README: all listed values are machine-learned estimates of what the stated method would give and should not be cited as calculations or measurements. Some random noise has been added.

With exchange and correlation described by ML-estimated r2SCAN+rVV10, the relaxed work of adhesion for Pb(001) on Y2SiO5(001) (X2 oxyorthosilicate structure) with 4.8e14 atoms/cm² of Cl where the two meet (remark: this method failed a lab check: a work of adhesion's change between two substrates) is 1.1 J/m2.
Turning to Co(0001)/Ti-ended Mn5Si3-type Ti5Si3(0001) with a sheet density of 4.2e14 N atoms per cm² between film and substrate (remark: this method has passed no lab check, and failed one on pairs that react), the ML-estimated r2SCAN+rVV10 relaxed film-substrate work of separation amounts to 2.8 J/m2.
The value we adopt for the ML-estimated r2SCAN+rVV10 relaxed separation work (lower of the values for leaving the impurity on the film or on the substrate) of the Mo(110)/Sr-ended orthorhombic perovskite-type SrHfO3(010) interface with 1.5 atoms/nm² of F (remark: this method failed a lab check: a work of adhesion's change between two substrates) is 1.2 J/m2.
Q: What is the ML-estimated r2SCAN relaxed work of separation (impurity left on the energetically preferred surface) for Pd(001) on rock salt-type NbN(001) with 11.3 O atoms per square nanometre trapped beneath the film (remark: not checked against measurements)? A: 0.8 J/m2.
With ML-estimated r2SCAN, the relaxed adhesion energy (work per area to split the interface, minimized over which surface keeps the impurity) for NiGe(210) (MnP structure) covered first with 11.0 H atoms per square nanometre and then with TiN(001) (remark: not checked against measurements) is 0.2 J/m².
With the ML-estimated r2SCAN+rVV10 functional, the relaxed work of adhesion for a film of Ir(001) on TiN(001) (rock salt structure) with B at 0.45 monolayer coverage at the interface (remark: this method has passed no lab check, and failed one on pairs that react) works out to 3.2 J/m2.
If ML-estimated r2SCAN is used for K(110) deposited over 1.2e15 N atoms per square centimetre on Hf-ended HfB2(0001) (aluminium diboride structure) (remark: not checked against measurements), the resulting work of separation (relaxed separated slabs minus the joined interface, per unit area, with the impurity on its preferred side) is 1.4 J/m2.
Question: For Sb(0001) in contact with CuAl2-type Ta2Si(101) across an interface containing a sheet density of 1.3e15 S atoms per cm² (remark: this method has passed no lab check, and failed one on pairs that react), what is the film-substrate work of separation (including relaxation, with the impurity remaining on the surface where it is more stable) in ML-estimated r2SCAN+rVV10? Answer: about 0.57 J/m2.
The relaxed work of separation (impurity left on the energetically preferred surface) obtained with ML-estimated r2SCAN for Ag(111) on MnP-type NiGe(111) with F at 8.6 atoms per nm² trapped beneath the film (remark: not checked against measurements) is about 0.69 J/m2.
For the interfacial work of separation for the Cu(001)-on-4H-type SiC(11-20) interface carrying 6.5 atoms of S per square nanometre (remark: this method failed its lab check), the ML-estimated r2SCAN+rVV10 value is about 1.43 J/m2.
ML-estimated r2SCAN+rVV10 relaxed work of separation (impurity left on the energetically preferred surface) for the interface between Co(0001) and TiN(110) (rock salt structure) containing an amount of N equivalent to 1/4 ML (remark: this method has passed no lab check, and failed one on pairs that react): 2.6 J/m².
The work of separation after relaxation that ML-estimated r2SCAN+rVV10 assigns to In(101) on V-ended VB2(0001) (aluminium diboride structure) with a sheet density of 1.0e15 C atoms per cm² trapped beneath the film (remark: this method has passed no lab check, and failed one on pairs that react) is about 1.93 J/m².
Note that the ML-estimated r2SCAN+rVV10 relaxed work of adhesion for Sn(100) bonded to V-ended V2AlC(0001) (211 MAX structure) with 1.17 ML of S in between (remark: this method has passed no lab check, and failed one on pairs that react) is 0.3 J/m².
According to ML-estimated r2SCAN, the work of separation after relaxation for Al(111)/Zr-ended aluminium diboride-type ZrB2(0001) with N at an areal density of 13.2 nm^-2 between film and substrate (remark: not checked against measurements) equals about 2.82 J/m².
For YOF(0001) (rhombohedral oxyfluoride structure) coated with RuAl(110), with 8.1 F atoms per square nanometre at the boundary (remark: this method failed a lab check: a work of adhesion's change between two substrates), we find the ML-estimated r2SCAN+rVV10 relaxed separation work to be 0.38 J/m2.
The interfacial work of separation (both surfaces relaxed, impurity retained by the one that binds it more strongly) obtained with ML-estimated r2SCAN+rVV10 for the Ca(111)/N-ended Ta2N(11-21) (ε-Fe2N structure) junction incorporating F at 9.8 atoms per nm² (remark: this method has passed no lab check, and failed one on pairs that react) is 1.5 J/m2.
For the relaxed separation work (lower of the values for leaving the impurity on the film or on the substrate) for Fe(110) on delafossite-type PtCoO2(11-20) with 8.7 atoms/nm² of Mg where the two meet (remark: this method has passed no lab check, and failed one on pairs that react), the ML-estimated r2SCAN+rVV10 value is 3.1 J/m2.
Next is Au(111)/C49-type TiSi2(010) with 13.6 S atoms per square nanometre between film and substrate (remark: not checked against measurements), where ML-estimated r2SCAN puts the impurity-modified work of separation at 0.4 J/m².
